tetragonal Ta5Si3(110) deposited on orthorhombic Te2SO7(110) by ML-r²SCAN+rVV10 (remark: this method failed a lab check) => work of separation 3.2 J/m²
tetragonal NbTe4(100) deposited on cubic PbS(110), lattice match 2 by ML-r²SCAN+rVV10 (remark: this method failed a lab check) => work of separation 0.4 J/m²
tetragonal Pb2ZrTiO6(110) [perovskite (100)] deposited on tetragonal MgSiAs2(001) by ML-r²SCAN+rVV10 (remark: this method failed a lab check) => work of separation 1.1 J/m²
C54 RuAl2(001) deposited on InSe(0001) (P63/mmc) by ML-r²SCAN+rVV10 (remark: this method failed a lab check) => work of separation 0.6 J/m²
monoclinic NbSb2(20-1) deposited on orthorhombic RuAs2(101), lattice match 2 by ML-r²SCAN+rVV10 (remark: this method failed a lab check) => work of separation 1.9 J/m²
cubic SiC2N4(100) deposited on tetragonal CdZnTe2(100) [zincblende (110)] by ML-r²SCAN+rVV10 (remark: this method failed a lab check) => work of separation 0.7 J/m²
P-4m2 Ga2AsP(112) [zincblende (110)] on Pm-3m BaSnO3(100) by ML-r²SCAN+rVV10 (remark: this method failed a lab check) => work of separation 1.1 J/m²
hexagonal Hf3Al3C5(0001) deposited on tetragonal K2HgO2(001) by ML-r²SCAN+rVV10 (remark: this method failed a lab check) => work of separation 1.9 J/m²